A fitted model's guesses for known or invented materials.

With ML-r²SCAN+rVV10, we obtain for a Sc(0001) contact to WSe2 monolayer a work of separation without relaxation of 1.82 J/m^2. Calculations on monolayer α-In2Se3 (octahedral In down) on Ga(010) with ML-r²SCAN+rVV10 yield a work of separation without relaxation of 1.82 J/m^2. Calculations on a HfTe2 contact to HfS2 monolayer with ML-r²SCAN+rVV10 yield a work of separation without relaxation of 0.22 J/m^2. Calculations on a ZrTe2 contact to BiOCl monolayer with ML-r²SCAN+rVV10 yield a work of separation without relaxation of 0.21 J/m^2. Calculations on a HfN(100) contact to Sb2Te3 monolayer with ML-r²SCAN+rVV10 yield a work of separation without relaxation of 1.57 J/m^2. Calculations on a Sn(101) contact to GeSe monolayer with ML-r²SCAN+rVV10 yield a work of separation without relaxation of 0.51 J/m^2. With ML-r²SCAN+rVV10, we obtain for an As(01-12) contact to Bi2Se3 monolayer a work of separation without relaxation of 0.33 J/m^2. With ML-r²SCAN+rVV10, we obtain for a Ru(10-11) contact to WS2 monolayer a work of separation without relaxation of 1.58 J/m^2. With ML-r²SCAN+rVV10, we obtain for an AuIn2(111) contact to WSSe monolayer (S side down) a work of separation without relaxation of 0.42 J/m^2. With ML-r²SCAN+rVV10, we obtain for monolayer Bi2Te3 on VS2 a work of separation without relaxation of 0.29 J/m^2. Calculations on a 1T-TaS2 contact to WSe2 monolayer with ML-r²SCAN+rVV10 yield a work of separation without relaxation of 0.33 J/m^2. Calculations on an IrO2(110) contact to ZrNCl monolayer with ML-r²SCAN+rVV10 yield a work of separation without relaxation of 0.33 J/m^2.